Compound, Space group, Case, Functional, Remark, Result
crystalline Pt3Ag on amorphous Al2O3, -, -, ML-r²SCAN, a learned potential made the glass, unrelaxed work of separation 1.05 J/m²
AgAu7Ca2, P-4m2, "paired Au-on-Ca and Ca-on-Au antisites, charge: 0", ML-r²SCAN, -, energy to exchange two nearby atoms 1.23 eV
GaGeWOx glass (Ga:Ge:W = 37:37:26), -, -, ML-r²SCAN, a learned potential made the glass, static dielectric constant 7.8
Fm-3m Al(111) on Pna21 ZnSiN2(010), -, -, ML-r2SCAN+rVV10 with HSE06 band edges, this method failed a lab check, electron barrier 1.95 eV
"Hf-Al-O-N glass (cation ratio Hf:Al = 81:19, N/(N+O) = 0.17)", -, -, ML-r2SCAN with HSE06's shift, a learned potential made the glass; this method failed a lab check, predicted Tauc gap 4.15 eV
H48N16Si8, Fdd2, -, ML-r2SCAN+rVV10, -, mean electron effective mass 0.68 m_e
O2Si, C2/c, Mg at an interstitial site, "an ML model of the study of a defect (r2SCAN, against HSE06's band edges)", further charges may be stable, "defect's formation energy in mid-gap, under the growth that favours it 1.85 eV"
amorphous Y81Nb10Zr9 oxide, -, -, ML-r2SCAN+rVV10, a learned potential made the glass, density 5.19 g/cm³
Bi9Cl2FS12, P-1, (102) surface, ML-r2SCAN+D4, -, surface energy 0.30 J/m2
Ge3Mo2O9, P-1, -, ML-r2SCAN+U, -, shear modulus 104 GPa
Ag7Co5Po4, P4/mmm, (103) surface, ML-r²SCAN, -, work function 4.30 eV
SrV–amorphous HfSiO4 interface, -, -, ML-r²SCAN, a learned potential made the glass, unrelaxed work of separation 2.49 J/m²
Cd2InLiS4, Cm, Si substituting for Cd, ML-r2SCAN with HSE06 band edges, further charges may be stable, transition level above valence band (+1/0) 2.02 eV
In(101) on MoO3(100) (molybdite structure), -, -, ML-r2SCAN+rVV10, this method failed a lab check, work of separation 0.72 J/m²
Mg2Zn, I4/mmm, -, ML-r²SCAN, without LO-TO splitting, highest zone-center phonon frequency 272 cm-1
Ca2NiP2, P-31c, (10-12) surface, ML-r²SCAN, -, work function 3.58 eV
CoTe36Pt17Au2, Pbam, -, ML-r2SCAN+rVV10, -, formation energy -0.33 eV/atom
FeIr4P2W3, Immm, -, "ML-r2SCAN, quasi-harmonic to first order", -, mean linear thermal expansion at 300 K by r2SCAN 6.5 10⁻⁶/K
AgO6TeTi, C2/c, (221) surface, ML-r²SCAN, -, surface energy 0.79 J/m2
Pd (001)/ZrC (110), -, -, ML-r2SCAN+rVV10, this method failed a lab check, work of separation 4.43 J/m²
AlRu2PO8, I-42d, (110) surface, ML-r²SCAN, -, ionization energy 6.98 eV
P21/m MoTe2(001) on P21/c Ba2Bi2O5(011), -, -, ML-r2SCAN+rVV10 with HSE06 band edges, this method failed a lab check, electron barrier 2.21 eV
CoMgAlO4, P4122, -, ML-r2SCAN+U, -, mean electron effective mass 2.27 m_e
Ca7O24STi7, R3m, (11-20) surface, ML-r²SCAN, -, surface energy 1.19 J/m2